Estimates, from a fitted model

For each compound: ML-estimated lattice constant a [ångströms]; ML-estimated Debye temperature Θ_D [K]; ML-estimated formation enthalpy [eV/atom]; ML-estimated hardness [HV]
ZrCuF6 (R-3, No. 148) is 5.62 270 -3.2 310
Sc3Al9Si (P63/mmc, No. 194) is 7.3 540 -0.51 503
La0.52Pb0.48MnO3 (R-3c, No. 167) is 5.22 400 -2.3 808
Pt2.752C0.266Au0.114Sn0.868 (Pm-3m, No. 221) is 4.32 220 -0.31 346
BaSbPF10 (P-62m, No. 189) is 9.5 220 -3.0 194
Li6Na2MnH24W6O36 (R-3m, No. 166) is 7.9 340 -1.6 217
In0.5Eu0.5Fe3O4 (Pm-3n, No. 223) is 5.72 420 -1.7 759
Y0.25Er0.75Si2 (I4/mmm, No. 139) is 4.21 350 -0.58 468
R-3 V4Re2Te8 is 8.7 170 -0.35 278
Gd2BaS5Pt (P-4b2, No. 117) is 8.1 250 -1.9 315
I4/mcm Al4CoGeO2 is 6.4 500 -1.3 797
Mg3ScAl12 (Pm-3m, No. 221) is 5.29 470 -0.14 228
Fd-3m Co0.49Mn0.51Fe2O4 is 8.6 520 -1.7 838
Sc6Ni20As13 (P-6, No. 174) is 8.0 350 -0.66 634
Gd5Sn3 (P63/mcm, No. 193) is 9.1 220 -0.8 288
R-3c Ca0.98Mn0.992Mg0.022Fe0.006Ge0.1C1.9O6 is 5.26 510 -2.2 290